Surrogate-model predictions

1. Pnma IrGe(001) on P6/mmm LaCu2(0001): ML-r2SCAN+rVV10 work of separation 2.79 J/m²
2. Mo3B2(100) grown on Ta3B2(100): ML-r2SCAN+rVV10 work of separation 8.17 J/m²
3. PtGe(001) grown on Gd2BiO2(001): ML-r2SCAN+rVV10 work of separation 2.38 J/m²
4. Cmcm LaRh(010) on P6422 TaSi2(0001): ML-r2SCAN+rVV10 work of separation 2.71 J/m²
5. Y2C(0001) grown on K2S(111): ML-r2SCAN+rVV10 (remark: this method failed a lab check: work of separation) work of separation 0.23 J/m²
6. Pm-3m NiAl(111) on P6222 NbSi2(10-11): ML-r2SCAN+rVV10 work of separation 3.84 J/m²
7. YSi(010) grown on Sc2Te3(001): ML-r2SCAN+rVV10 (remark: this method failed a lab check: work of separation) work of separation 1.11 J/m²
8. ZrSi(010) grown on Sr3Ti2O7(001): ML-r2SCAN+rVV10 (remark: this method failed a lab check: work of separation) work of separation 1.29 J/m²